ML estimates for possibly hypothetical materials (not calculations):

Formula & Space group & System & Functional & Remark & Formation energy ΔE_f with the Fermi level at the center of the bandgap [eV] \\
\hline
monoclinic Cd3(AsO4)2 & P21/c, monoclinic & substitutional In on the Cd site, growth conditions most conducive to defect formation & ML-r²SCAN with HSE06 band edges & further charges may be stable & -0.73 \\